ML-r2SCAN shifted to the HSE06 gap gives Cs2AgYF6 (space group Fm-3m) a ν_d of 78.
ML-DFT-r2SCAN predicts that BaPd2Zn9 (space group I41/amd) has a L* (CIELAB colour) of 85.0.
ML-DFT-r2SCAN gives Zr7Pt2Au2 (space group Imm2) a ρλ product along the best axis of 9.8 ×10⁻¹⁶ Ω m².
ML-DFT-r2SCAN gives silver arsenide (space group Pmmn) a bare Drude plasma energy of 3.16 eV.